Surrogate-model predictions

CuZn(110)/RhSi(110) interface by ML-estimated r²SCAN+rVV10 (remark: this method has passed no lab check, and failed one on pairs that react) => reversible work per unit area to separate the interface into two free surfaces 2.58 J/m2
film of fcc Au(110) on antiperovskite Sr₃BiN(110) by ML-estimated r²SCAN+rVV10 (remark: this method failed a lab check: work of separation) => work per unit area to separate the interface into two free surfaces 1.82 J/m2
film of cubic TiRu(111) on cubic Rb₂O(111) by ML-estimated r²SCAN+rVV10 (remark: this method failed a lab check: work of separation) => work per unit area to separate the interface into two free surfaces 0.82 J/m2
film of rhombohedral Bi₃Se₄(0001) on hexagonal Pm(0001) by ML-estimated r²SCAN+rVV10 => work per unit area to separate the interface into two free surfaces 2.66 J/m2
Pt(111) on TiAl-ended Ti3AlC(001) (antiperovskite structure) by ML-estimated r²SCAN+rVV10 (remark: this method has passed no lab check, and failed one on pairs that react) => reversible work per unit area to separate the interface into two free surfaces 5.14 J/m2
film of rhombohedral Bi(01-15) on orthorhombic W₂C(010) by ML-estimated r²SCAN+rVV10 => work per unit area to separate the interface into two free surfaces 2.49 J/m2
film of CsCl-type YbIn(111) on orthorhombic BaPd(010) by ML-estimated r²SCAN+rVV10 => work per unit area to separate the interface into two free surfaces 1.48 J/m2
film of cubic GaAs(110) on cubic Cu₃NbSe₄(110) by ML-estimated r²SCAN+rVV10 => work per unit area to separate the interface into two free surfaces 0.8 J/m2
Tl(0001) on Ta2O5(111) (B-type pentoxide structure) by ML-estimated r²SCAN+rVV10 (remark: this method failed a lab check: a work of adhesion's change between two substrates) => reversible work per unit area to separate the interface into two free surfaces 0.48 J/m2
film of hexagonal WC(10-11) on orthorhombic BaPdS₂(110) by ML-estimated r²SCAN+rVV10 (remark: this method failed a lab check: work of separation) => work per unit area to separate the interface into two free surfaces 1.98 J/m2
film of TiO₂(110) (P4₂/mnm) on orthorhombic P(010) by ML-estimated r²SCAN+rVV10 => work per unit area to separate the interface into two free surfaces 0.28 J/m2
Fm-3m Pt(100) on P-3m1 PdTe2(0001) by ML-estimated r²SCAN+rVV10 => work per unit area to separate the interface into two free surfaces 2.58 J/m2